These calculated values have been blurred a little, so none is exact

When H hopping between interstitial positions in monoclinic hafnium(IV) oxide (1- charge state) is calculated with approximate DFT-r2SCAN (remark: The r2SCAN search in the smaller supercell gave a path whose top lies 0.5 eV above this path's highest saddle in that same cell), the migration barrier (within the (1 0 0) plane) is 1.83 eV.